Properties predicted by machine learning for real and hypothetical materials.

At the ML-DFT-r2SCAN level, the Ni3Mo/SiO2 interface (remark: a learned potential made the glass; this method failed a lab check) shows a gate electrode EWF of 4.36 eV.